Machine-learning estimates, not calculations

{"compound": "rhombohedral LaAlO3", "space_group": "R-3c", "system": "C on La's site next to interstitial K", "method": "ML-predicted HSE06", "pairing energy (isolated defects minus complex) for (C_La-K_i)[2−] formed from C_La[3−] + K_i[+] [eV]": 1.62}
{"compound": "GeO2", "space_group": "P3121, #152", "system": "P diffusing interstitially, α-quartz, q = +3", "method": "ML-predicted HSE06", "migration barrier [eV]": 1.33}
{"compound": "hexagonal La2O3", "system": "N_O–Ge_La pair", "method": "ML-predicted HSE06", "pairing energy (isolated defects minus complex) for E_F at midgap [eV]": 0.93}
{"compound": "HfO2", "space_group": "P21/c, #14", "system": "Re diffusing interstitially, monoclinic, q = +3", "method": "ML-predicted r2SCAN", "migration barrier [eV]": 3.18}